{"formula": "Sn₂SrAs₂", "sg": "#166", "xc": "ML-r2SCAN+rVV10", "Young's modulus [GPa]": 85}
{"formula": "InPtSn", "sg": "#62", "case": "point defect v_In×, In-rich", "xc": "ML-DFT-r2SCAN", "unrelaxed formation energy [eV]": 2.0}
{"formula": "orthorhombic FeAl₃Si₂ (001) on a D03 LaMg₃ (100) substrate", "xc": "ML-r2SCAN+rVV10", "contact potential [eV]": 1.5}
{"formula": "Mn₄ScCa", "sg": "#123", "xc": "ML-DFT-r2SCAN", "Curie Weiss temperature [K]": -1275}
{"formula": "ordered Sr₀.₅Ca₁.₅Sn", "sg": "#26", "xc": "ML-DFT-r2SCAN", "largest shear thickness coupling k2 [%]": 1}
{"formula": "Ag₃Cu₄CrLi₃H₄", "sg": "#225", "xc": "ML-DFT-r2SCAN", "magnetisation [T]": 0.16}
{"formula": "Ni₄YP₂", "sg": "#136", "xc": "ML-DFT-r2SCAN", "longitudinal sound speed [km/s]": 6.4}
{"formula": "Cu₄Mg₇LaSb₉Se₉S₁₅", "sg": "#8", "xc": "ML-DFT-r2SCAN", "r2SCAN gap without the coupling [eV]": 1.1}